Surrogate-model predictions

Formula	Symmetry	System	Functional	Remark	Result
zinc blende GeSi	F-43m, #216	complex of substitutional Sb on the Si site and an interstitial N atom, an ordered alloy	ML-estimated DFT-HSE06	shallow levels aren't counted	(1+/0) thermodynamic transition level above the valence band edge 0.15 eV
4H-carborundum	-	complex of substitutional Se on the Si site and an interstitial vanadium atom	surrogate DFT-HSE06	-	binding energy E_b for Se(Si)[0] + vanadium(i)[1-] -> (Se(Si)-vanadium(i))[1-] (isolated defects minus complex) 1.4 eV
2H-aluminium nitride	-	complex of substitutional Fe on the Al site and substitutional Te on the N site	estimated DFT-HSE06	-	binding energy E_b for Fermi energy at mid-gap (isolated defects minus complex) 0.79 eV
diamond-cubic germanium	Fd-3m, #227	complex of an interstitial Cl atom and an interstitial O atom	estimated DFT-HSE06	-	binding energy E_b for Cl(i)[1+] + O(i)[0] -> (Cl(i)-O(i))[1+] (isolated defects minus complex) 0.62 eV
magnesium monoxide	Fm-3m, #225	complex of an interstitial Cu atom and an interstitial N atom	ML-DFT-HSE06	shallow levels aren't counted	(3+/2+) thermodynamic transition level above the valence band edge 1.18 eV
wurtzite gallium mononitride	P6_3mc, #186	complex of substitutional P on the Ga site and substitutional Zr on the Ga site	surrogate DFT-HSE06	shallow levels aren't counted	(3+/1+) thermodynamic transition level above the valence band edge 2.32 eV
ZrO2	P21/c	Al migration by the interstitial mechanism, monoclinic, charge +1	surrogate DFT-HSE06	-	migration barrier 2.47 eV
2H-tungsten(IV) sulfide	P6_3/mmc, #194	complex of substitutional Mg on the W site and a W vacancy defect	surrogate DFT-HSE06	shallow levels aren't counted	(1-/2-) thermodynamic transition level above the valence band edge 0.84 eV
α-Al2O3	R-3c	Ga on Al's site next to Sc on Al's site	estimated DFT-HSE06	-	binding energy E_b for neutral pair from neutral constituents (isolated defects minus complex) 0.04 eV
Si2N2O	Cmc21	Mg on Si's site next to O on Si's site	ML-DFT-HSE06	-	binding energy E_b for Mg(Si)[1+] + O(Si)[1+] -> (Mg(Si)-O(Si))[2+] (isolated defects minus complex) 1.77 eV
α-quartz SiO2	P3221	Sn on Si's site next to Zn on Si's site	ML-DFT-HSE06	shallow levels aren't counted	(1-/2-) thermodynamic transition level above the valence band edge 2.94 eV
rutile tin(IV) oxide	P4_2/mnm, #136	complex of substitutional Ge on the Sn site and substitutional Mg on the Sn site	ML-estimated DFT-HSE06	shallow levels aren't counted	(2+/1+) thermodynamic transition level above the valence band edge 0.08 eV
hafnium zirconate	Pc, #7	complex of substitutional Sr on the Hf site and substitutional Sr on the Zr site, an ordered alloy	ML-estimated DFT-HSE06	shallow levels aren't counted	(2-/4-) thermodynamic transition level above the valence band edge 1.72 eV
monoclinic hafnium(IV) oxide	P2_1/c, #14	complex of substitutional Se on the O site and an interstitial Cu atom	surrogate DFT-HSE06	-	binding energy E_b for neutral pair from neutral constituents (isolated defects minus complex) 0.7 eV
cubic Y2O3	Ia-3	Be on Y's site next to a vacancy of Y	ML-DFT-HSE06	-	binding energy E_b for Be(Y)[1-] + Vac(Y)[0] -> (Be(Y)-Vac(Y))[1-] (isolated defects minus complex) 1.01 eV
TiC	Fm-3m	Te migration by the vacancy mechanism, rock-salt, on Ti's site, paired with a vacancy of Ti	ML-DFT-r2SCAN	-	migration barrier 5.27 eV